Formula & Symmetry & Functional & Remark & Highest zone-center phonon frequency [cm-1] \\
\hline
Cu2Cs3I5 & Pnma, no. 62 & ML-r2SCAN+rVV10 & without LO-TO splitting & 168 \\
Pd2W & Immm, no. 71 & ML-DFT-r2SCAN & without LO-TO splitting & 202 \\
Ti2PbSrO6 & Fm-3m, no. 225 & ML-DFT-r2SCAN & without LO-TO splitting & 757 \\
InAsS4 & I-4, no. 82 & ML-HSEsol & without LO-TO splitting & 418 \\
Bi2LaK3S6 & C2/m, no. 12 & ML-r2SCAN+rVV10 & without LO-TO splitting & 260 \\
CuMg2La & Cmcm, no. 63 & ML-DFT-r2SCAN & without LO-TO splitting & 248 \\
NbCu2O4F & P4/nmm, no. 129 & ML-DFT-r2SCAN & without LO-TO splitting & 853 \\
CuTmLaS3 & Cmcm, no. 63 & ML-PBEsol+U & without LO-TO splitting & 299 \\
Sc3Hf3La7Te21 & Pnma, no. 62 & ML-r2SCAN+rVV10 & without LO-TO splitting & 228 \\
NbSrSbO6 & P-31c, no. 163 & ML-DFT-r2SCAN & without LO-TO splitting & 712 \\
Bi2Sr2RbCsO6 & P2_13, no. 198 & ML-DFT-r2SCAN & without LO-TO splitting & 649 \\
FeLi3Br5 & I4/mcm, no. 140 & ML-r2SCAN+U+rVV10 & without LO-TO splitting & 364 \\
GaAgGe2P4 & I-42m, no. 121 & ML-DFT-r2SCAN & without LO-TO splitting & 401 \\
Ag2K3Cs3F12 & Cmcm, no. 63 & ML-DFT-r2SCAN & without LO-TO splitting & 520 \\
Bi4Sr4BaS & P-3m1, no. 164 & ML-r2SCAN+rVV10 & without LO-TO splitting & 214 \\
BeCdTe2 & P-4m2, no. 115 & ML-DFT-r2SCAN & without LO-TO splitting & 440 \\
CoMnP & Pnma, no. 62 & ML-DFT-r2SCAN & without LO-TO splitting & 435 \\
LaGdO3 & Ia-3 & ML-r2SCANh & without LO-TO splitting & 547 \\
Al2BeHfLi6N6 & C222_1, no. 20 & ML-DFT-r2SCAN & without LO-TO splitting & 862 \\
Ga2Mg3As2P2 & P-1, no. 2 & ML-DFT-r2SCAN & without LO-TO splitting & 358 \\
BeSiAs2 & Pm, no. 6 & ML-DFT-r2SCAN & without LO-TO splitting & 561 \\
InBi3S6 & Cmc2_1, no. 36 & ML-r2SCAN+rVV10 & without LO-TO splitting & 332 \\
Be7ZnO8 & P-42m, no. 111 & ML-DFT-r2SCAN & without LO-TO splitting & 910 \\
BeMg3Te4 & Pmn2_1, no. 31 & ML-r2SCANh & without LO-TO splitting & 392 \\
VTaO5 & P-4, no. 81 & ML-r2SCAN+U & without LO-TO splitting & 1022 \\
LiPtSbS2 & Pca21 & ML-DFT-r2SCAN & without LO-TO splitting & 379 \\
CaNiO4 & P-1, no. 2 & ML-DFT-r2SCAN & without LO-TO splitting & 942 \\
Rh2Ca & P6/mmm, no. 191 & ML-DFT-r2SCAN & without LO-TO splitting & 246 \\
ZrCuO3 & P2_1/m, no. 11 & ML-DFT-r2SCAN & without LO-TO splitting & 717 \\
MgThN2 & Pnma & ML-DFT-r2SCAN & without LO-TO splitting & 660 \\
RuFeZn2O6 & C2/m, no. 12 & ML-r2SCAN+U & without LO-TO splitting & 729 \\
Zr4ThN3 & P-4m2, no. 115 & ML-DFT-r2SCAN & without LO-TO splitting & 525 \\